Approximate values from a learned model for materials that may not exist (not calculations):

Q: What does ML-r2SCAN with hybrid band edges give for Dy2Zr2O7 on top of GaN (remark: a learned potential made the glass; this method failed a lab check; 4f levels left out)?
A: The conduction band offset (Dy2Zr2O7 relative to GaN) is 1.46 eV.

Task: estimate the ML-r2SCAN result for B3Cs15F42Nb6Sr2 (I-4, tetragonal).
Answer: ε_inf 2.37

Q: What does an ML model of the study of adsorption in HSE06+D4 (starting from r2SCAN's structures) give for the (201) surface of Zr3LiN4 (Cmmm)?
A: The HSE06+D4 adsorption energy of hydrogen is -0.17 eV.

Task: estimate the ML-r2SCAN result for a neutral O vacancy (V_O) in SrTeO4 (strontium tellurate) (P2/c, monoclinic) (O-rich conditions).
Answer: defect formation energy 1.82 eV